Machine-learning estimates for possibly hypothetical materials (not first-principles results):

Calculations on the (11$\bar{2}$0) surface plane of ordered Na$_{0.5}$Li$_{0.5}$Cl (space group P3m1) with ML-r²SCAN yield a surface energy of 0.2 J m-2.
With ML-r²SCAN, we obtain for Pt$_{5}$Y$_{3}$Se (space group I4/mmm) a Drude plasma frequency of 3.4 eV.
Calculations on HgLiRbF$_{6}$ (space group P$\bar{1}$) with ML-r²SCAN yield a heat of formation of -2.0 eV/atom.
Calculations on SnIn$_{2}$ (space group P$\bar{3}$m1) with ML-HSE yield an estimated VBM–CBM gap of 0.0 eV.
With ML-r²SCAN, we obtain for C$_{8}$H$_{10}$O$_{4}$ (space group P$\bar{1}$) a r2SCAN high-frequency relative permittivity of 2.8.
Calculations on the Zr$_{5}$Si$_{3}$/aluminum nitride (10$\bar{1}$0) interface with ML-r²SCAN yield an interface energy E$_{int}$ of 2.1 J m-2.
With ML-HSE, we obtain for Zn$_{2}$MgS$_{3}$ (space group Cc) an ε$_{∞}$ of 4.6.
With ML-r²SCAN, we obtain for the (102) surface of YMoB (space group P4/nmm) a surface energy of 1.8 J m-2.
Calculations on Ba$_{2}$Hf$_{3}$ (space group Cmcm) with ML-r²SCAN yield a heat of formation of 0.2 eV/atom.
Calculations on lead selenide (110)/copper aluminum ditelluride (001) with ML-r2SCAN+rVV10 with HSE06 band edges yield a valence-band offset (film minus the substrate) of 0.6 eV.
Calculations on the α-In$_{2}$Se$_{3}$ monolayer (tetrahedral indium down)/tantalum nitride (110) interface with ML-r2SCAN+rVV10 with HSE06 band edges (remark: this method failed a lab check) yield an electron barrier height of 0.5 eV.
Calculations on Bi$_{5}$Ag$_{3}$La$_{3}$S$_{7}$ (space group Pm) with ML-r2SCAN+rVV10 yield a Drude plasma frequency of 3.1 eV.
With ML-r2SCAN+D3, we obtain for amorphous As-Te (40 at.% Te, balance As) (remark: a learned potential made the glass) an estimated E$_{g}$ (without band tails) of 1.1 eV.
Calculations on a film of silver (100) on yttrium phosphide (100) with ML-r2SCAN+rVV10 (remark: this method failed a lab check) yield an interfacial work of separation of 1.4 J m-2.
Calculations on gold (111) bonded to nickel monosilicide (111) with ML-r2SCAN+rVV10 (remark: this method failed a lab check) yield an interfacial work of separation of 2.5 J m-2.
With ML-r2SCAN+rVV10 with HSE06 band edges, we obtain for strontium yttrium oxide (001) contacted by β-Co (110) (remark: this method failed a lab check) an electron barrier height of 1.7 eV.